* Hf0.56Al0.23Y0.19Zr0.02O1.79 glass: ML-r²SCAN+rVV10 (remark: a learned potential made the glass) energy of formation from the elements -3.66 eV/atom
* Ga2 Pt1 Sc2(111) slab in #127: ML-r2SCAN E_vac − E_F 3.92 eV
* La4GeAsS2 in P2/m: ML-r²SCAN+rVV10 plasma frequency ω_p 3.28 eV
* CuNiGe2O6 in C2/c, at 300 K: ML-r2SCAN isotopically pure lattice thermal conductivity 8.3 W/(m K)
* Mo3Fe on amorphous HfO2: ML-r2SCAN (remark: a learned potential made the glass) work per unit area to separate the interface without relaxation 2.77 J/m²
* H3 In1 O3 in #148: ML-r2SCAN incompressibility 77 GPa
* AuIn2(111)/1L ZrNCl: ML-r²SCAN+rVV10 with HSE06 band edges (remark: this method failed a lab check) E_c − E_F at the interface 0.16 eV
* Ir2Si on O-terminated diamond(001): ML-r²SCAN with HSE06 band edges (remark: this method failed a lab check) E_c − E_F at the interface 3.27 eV
* Pa-3 PtAs2(110) on I-42d ZnSnAs2(110): ML-r²SCAN+rVV10 with HSE06 band edges VBO (PtAs2 relative to ZnSnAs2) 0.01 eV
* A15 Nb3Te(100) grown on tetragonal Sr2ZnN2(001): ML-r²SCAN+rVV10 (remark: this method failed a lab check) interfacial work of separation 1.88 J/m²
* cubic Mg3NF3(100) grown on cubic Pd3Sn(111): ML-r²SCAN+rVV10 (remark: this method failed a lab check) interfacial work of separation 1.19 J/m²
* Te0.46Sb0.24Se0.2Ga0.1 glass: an ML model of a learned potential mass density (ρ) 5.61 g/cm³
* InP0.9375Sb0.0625/InAs0.125P0.875 on Al0.9375Ga0.0625Sb(001): ML-HSE06 + SOC (remark: this method failed a lab check) VBO (InP0.9375Sb0.0625 relative to InAs0.125P0.875) 0.06 eV
* Ag1 Ba2 Si3 in #160: ML-r2SCAN incompressibility 54 GPa
* As2 Be2 Ca2 Te1 in #166: ML-HSE06+D3 estimated band-gap energy 1.28 eV
* Tl2MgCl8 in C2/m: ML-HSE06 estimated band-gap energy 2.94 eV
* SiO2/HfO2 (amorphous, oxide dipole layer with Ra/Y = 75/25): ML-r2SCAN (remark: a learned potential made the glass; this method failed a lab check; the HfO2 is largely crystalline) V_th shift -0.968 V
* O12 Sr4 Ti3 Y1 in #229: ML-r2SCAN estimated band-gap energy 0.00 eV
* fcc Ga, single strontium impurity atom: ML-r2SCAN impurity solution energy relative to its pure element 0.17 eV
* Ag3 Nb1 O2 Te2 in #35: ML-r²SCAN and r²SCAN+rVV10 static relative permittivity 9.2
* amorphous Ge0.9B0.1O1.95 on a GaN substrate: ML-r²SCAN with hybrid band edges (remark: a learned potential made the glass; this method failed a lab check) conduction-band offset ΔE_c (barrier for electrons) 1.15 eV
* Ag1 N1 Sc3 in #107: ML-r2SCAN incompressibility 106 GPa
* Ni2Al2Ge2O9 in P422: ML-r²SCAN and HSE06 static relative permittivity 8.7
* Li2 Nd3 O14 P5 in #217: ML-HSE06 clamped-ion dielectric permittivity ε(∞) 3.12
* Y8Ti9In4O36 in Pmmm: ML-r2SCAN electron effective mass m* 1.44 m0
* V2O5 homobilayer: ML-r²SCAN+rVV10 (remark: this method failed a lab check) work of adhesion 0.435 J/m²
* Ge2 Ir4 Mo1 Nb12 V2(013) slab in #11: ML-r2SCAN E_vac − E_F 4.08 eV
* glassy Ni0.59Zr0.36Ti0.05: ML-r2SCAN (remark: a learned potential made the glass) energy of formation from the elements -0.33 eV/atom
* Na2HgSe2 in I4/mmm: ML-r²SCAN+rVV10 G-modulus 9.5 GPa
* La0.68Ta0.29Si0.03O1.8 glass: ML-r²SCAN+rVV10 (remark: a learned potential made the glass) elastic modulus (E) 84 GPa
* amorphous Sr0.9Hf0.1O1.1 on GaN: ML-r²SCAN with hybrid band edges (remark: a learned potential made the glass; this method failed a lab check) conduction-band offset ΔE_c (barrier for electrons) 1.20 eV
* As3 Mn1 Ti2 in #162: ML-r2SCAN room-temperature resistivity 56 uOhm cm